These calculated values have been blurred a little, so none is exact

We ran approximate HSE on a complex of substitutional Sb on the Sn site and substitutional Sb on the Sn site in rutile tin(IV) oxide and found that its binding energy (positive if they attract) (between neutral defects) is -0.73 eV.
We ran approximate HSE on a complex of a vacant O site and substitutional Na on the Mg site in rock salt magnesium monoxide and found that its binding energy (positive if they attract) (Na_Mg(-1) + v_O(0) → Na_Mg–v_O(-1)) is 0.09 eV.
We ran approximate HSE on a complex of substitutional P on the Si site and substitutional N on the O site in zirconium(IV) silicate (ZrSiO4) (I41/amd, no. 141) and found that its binding energy (positive if they attract) (N_O(0) + P_Si(+1) → N_O–P_Si(+1)) is 0.1 eV.
When a complex of substitutional Zr on the Si site and substitutional Sn on the Si site in alpha-quartz silicon(IV) oxide is calculated with approximate HSE, the binding energy (positive if they attract) (Sn_Si(0) + Zr_Si(0) + h⁺ → Sn_Si–Zr_Si(+1)) is 0.22 eV.
We ran approximate HSE on a complex of substitutional Ti on the Mo site and substitutional F on the S site in 2H-moly disulfide and found that its binding energy (positive if they attract) (F_S(0) + Ti_Mo(-1) → F_S–Ti_Mo(-1)) is 1.87 eV.
We ran approximate HSE on a complex of substitutional Zr on the Al site and substitutional S on the N site in wurtzite aluminium nitride and found that its binding energy (positive if they attract) (S_N(+1) + Zr_Al(+1) → S_N–Zr_Al(+2)) is -0.91 eV.
We ran approximate HSE on Sn on Ge's site next to interstitial O in diamond-cubic Ge (Fd-3m) and found that its binding energy (positive if they attract) (Fermi level at mid-gap) is -0.1 eV.
When a complex of a substitutional P dopant and a substitutional In dopant in diamond cubic elemental silicon is calculated with approximate HSE, the binding energy (positive if they attract) (Fermi level at the conduction band's bottom) is 1.22 eV.
We ran approximate HSE on interstitial H next to interstitial O in alpha-Al2O3 (R-3c) and found that its binding energy (positive if they attract) (Fermi level at mid-gap) is 1.2 eV.
When a complex of substitutional P on the Si site and substitutional F on the O site in sinoite (disilicon dinitride oxide) is calculated with approximate HSE, the binding energy (positive if they attract) (F_O(+1) + P_Si(+1) → F_O–P_Si(+2)) is -0.84 eV.
When C on B's site next to interstitial H in BN (F-43m) is calculated with approximate HSE, the binding energy (positive if they attract) (C_B(-1) + H_i(-1) → C_B–H_i(-2)) is 2.01 eV.
We ran approximate HSE on a complex of a vacant Ga site and substitutional Zn on the Ga site in zinc blende gallium monophosphide (F-43m, no. 216) (remark: Zn_Ga–v_Ga(0) can rearrange into a lower defect; the host may rearrange around Zn_Ga–v_Ga(0); Zn_Ga–v_Ga can rearrange into a lower defect; v_Ga can rearrange into a lower defect) and found that its binding energy (positive if they attract) (between neutral defects) is 0.89 eV.
When a complex of a vacant O site and substitutional F on the O site in ordered Hf0.5Zr0.5O2 (Pc, no. 7) (ordered alloy) is calculated with approximate HSE, the binding energy (positive if they attract) (Fermi level at mid-gap) is -0.07 eV.
When a complex of substitutional F on the O site and substitutional F on the O site in rutile germanium(IV) oxide is calculated with approximate HSE, the binding energy (positive if they attract) (F_O(+1) + F_O(+1) → F_O–F_O(+2)) is -0.33 eV.
When a complex of substitutional Mg on the Sc site and substitutional Mg on the Sc site in bixbyite scandium sesquioxide is calculated with approximate HSE, the binding energy (positive if they attract) (Mg_Sc(-1) + Mg_Sc(-1) → Mg_Sc–Mg_Sc(-2)) is -0.17 eV.
We ran approximate HSE on Na on Zn's site next to S on O's site in wurtzite ZnO (P63mc) (remark: a level of Na_Zn may be missing) and found that its binding energy (positive if they attract) (Na_Zn(-1) + S_O(0) → Na_Zn–S_O(-1)) is 0.31 eV.